# Predictions of a model fitted to DFT for known or invented materials

[ML-r²SCAN] PuPt3O8 [P1], (1-11) surface: surface formation energy = 1.29 J/m^2